In place of calculations or measurements, all entries below give a machine-learned model's estimate of what the named method would yield. Some random noise has been added.

The ML-estimated HSE06 hybrid DFT result for the association energy (> 0 is attractive) for neutral pair from neutral constituents of Nb on Si's site next to interstitial Au in zinc-blende SiGe (F-43m, an ordered alloy) is 1.46 eV.
Estimated binding energy (positive if they attract) (between neutral defects) for an Al–Fe defect pair (Al_Cu–Fe_i) in cuprite (Cu2O) (ML-estimated HSE06 hybrid DFT): 1.7 eV.
Based on ML-estimated HSE06 hybrid DFT, the total association energy (energy released when the vacancy and all dopants come together, all species neutral) for a cluster of one B and two Al substituted next to a vacancy in diamond-cubic germanium is estimated at 0.9 eV.
Next is the C–Ag complex (C$_{\mathrm{O}}$–Ag$_{\mathrm{i}}$) in bixbyite In$_{2}$O$_{3}$ (Ia$\bar{3}$), where ML-estimated HSE06 hybrid DFT puts the pairing energy for neutral defects (positive = bound) at 1.2 eV.
